orthorhombic BaSrMg12Si4 (Cmmm)
functional: ML-r2SCAN
ε2 at 1 eV excluding the intraband (Drude) term: 30.9

Hf4YMg (Immm)
functional: ML-r2SCAN
ε2 at 1 eV excluding the intraband (Drude) term: 37.2